Estimated by a model fitted to DFT

Task: estimate the ML-estimated r²SCAN+rVV10 result for Fm-3m Co2FeAl(100) on I4/mmm Th2N2Te(102) (remark: this method failed a lab check: work of separation).
Answer: ideal work of separation (W_sep) 1.64 J m-2

Task: estimate the ML-estimated r²SCAN+rVV10 result for Cmcm SrSn(010) on Fm-3m ScB12(111).
Answer: ideal work of separation (W_sep) 2.17 J m-2

Q: What does ML-estimated r²SCAN+rVV10 give for R-3m SmSI(0001) on P63/m PrBr3(10-10)?
A: The ideal work of separation (W_sep) is 0.21 J m-2.

Q: What does ML-estimated r²SCAN+rVV10 give for C2/m Pt3Si(11-1) on P63/mmc Mg(0001)?
A: The ideal work of separation (W_sep) is 3.12 J m-2.